Surrogate-model predictions

According to ML-estimated r2SCAN+rVV10, a ZnWO₄(111)/ThSiO₄(110) junction has a work of separation of 0.7 J/m^2.
According to ML-estimated r2SCAN+rVV10, a Cu(100)/YNiBi(100) junction (remark: this method failed a lab check: work of separation) has a work of separation of 2.2 J/m^2.
At the ML-estimated r2SCAN+rVV10 level, Pbcn FeAl3Si2(110) on Fm-3m Rb2O(111) (remark: this method failed a lab check: work of separation) shows a work of separation of 0.5 J/m^2.
At the ML-estimated r2SCAN+rVV10 level, an Ag(111)/MgPSe₃(0001) junction (remark: this method failed a lab check: work of separation) shows a work of separation of 0.6 J/m^2.